MnGeS₄ (C2/m), at 300 K by ML-r2SCAN+rVV10 => heat-capacity-weighted anharmonic linewidth (% of frequency) 1.1
YZr3Zn8 (P212121) by ML-r2SCAN meta-GGA => electrical resistivity times electron mean free path (ρ·λ) for transport along the best axis 18 ×10⁻¹⁶ Ω m²